Estimates from a network trained on simulations for possibly hypothetical materials (not calculations)

Crystal; Symmetry; Theory; Refractive index at 589 nm (across c)
TlSr2YCu2O7; P4/mmm; ML-r²SCAN+U shifted to the HSE06 gap; 2.6
Y2TlGe3OsO10; P3; ML-r²SCAN shifted to the HSE06 gap; 2.1
Sr3Mn2RuO9; R-3m; ML-r²SCAN+U shifted to the HSE06 gap; 3.0
KAcNb2O7; P4/mmm; ML-r²SCAN shifted to the HSE06 gap; 2.0
Na2BaTa2O7; I4/mmm; ML-r²SCAN shifted to the HSE06 gap; 2.0
Cs2Se2Te; R-3m; ML-r²SCAN+rVV10 shifted to the HSE06 gap; 2.8
In4Sn2PbBr2Cl14; R-3; ML-r²SCAN+rVV10 shifted to the HSE06 gap; 2.1
AgSiF6; R-3; ML-r²SCAN shifted to the HSE06 gap; 1.8
Ba2MnTiO6; R-3m; ML-r²SCAN+U shifted to the HSE06 gap; 2.4
FrAgTeCl6; P312; ML-r²SCAN+rVV10 shifted to the HSE06 gap; 2.0
CoCrCl6; R-3; ML-r²SCAN+U shifted to the HSE06 gap; 2.3
KCaLuCl6; P-31c; ML-r²SCAN+rVV10 shifted to the HSE06 gap; 1.7
Ba3Mg2HgTe2S4; P-31c; ML-r²SCAN+rVV10 shifted to the HSE06 gap; 2.7
Rb3(SO4)F; I4/mcm; ML-r²SCAN shifted to the HSE06 gap; 1.5
NiSn3P4; I-42m; ML-r²SCAN shifted to the HSE06 gap; 4.7
SrBeBiH; P63mc; ML-r²SCAN shifted to the HSE06 gap; 3.9
NiGaFeO4; P4_122; ML-r²SCAN+U shifted to the HSE06 gap; 2.2
MnInFe2AgF11; P-31c; ML-r²SCAN+U shifted to the HSE06 gap; 1.6
BaClF; P4/nmm; ML-r²SCAN+rVV10 shifted to the HSE06 gap; 1.7
Cs4LaCe3Se8; R-3m; ML-r²SCAN+rVV10 shifted to the HSE06 gap; 2.2
MgSe2O6F2; P-3; ML-r²SCAN+rVV10 shifted to the HSE06 gap; 1.6
In3As4F9; R-3m; ML-r²SCAN+rVV10 shifted to the HSE06 gap; 2.6
Zn2ScSbO6; R3; ML-r²SCAN shifted to the HSE06 gap; 2.0
Cs3MoO3F3; R3; ML-r²SCAN shifted to the HSE06 gap; 1.7